Estimated by a model fitted to DFT

## Pnma Ir3Si4(100) on P4/mmm TiAl(101)
estimated r2SCAN+rVV10 results
work of separation W_sep: 3.5 J m⁻²

## P3₁21 GeO₂(10-10)/Cmc2₁ Si₂N₂O(100)
estimated r2SCAN+rVV10 results
work of separation W_sep: 4.8 J m⁻²

## Fm-3m ErSb(100)/I4/mmm In(001)
estimated r2SCAN+rVV10 results
work of separation W_sep: 0.9 J m⁻²

## Pm-3n Nb₃Au(100)/Ibam Na₃AgO₂(001)
estimated r2SCAN+rVV10 results
remark: this method failed a lab check: work of separation
work of separation W_sep: 1.9 J m⁻²

## Pm-3m CsPbCl3(110) on P42/mnm SnO2(100)
estimated r2SCAN+rVV10 results
work of separation W_sep: 0.7 J m⁻²

## I4/m Ga₂Te₅(100)/P-3m1 MgBr₂(0001)
estimated r2SCAN+rVV10 results
work of separation W_sep: 0.2 J m⁻²

## I4/mcm Co₂B(101)/Pm-3m YbIn(110)
estimated r2SCAN+rVV10 results
work of separation W_sep: 2.7 J m⁻²

## Ir(111)/BaO-terminated BaTiO₃(001) interface
estimated r2SCAN+rVV10 results
remark: this method failed a lab check: a work of adhesion's change between two substrates
work of separation W_sep: 1 J m⁻²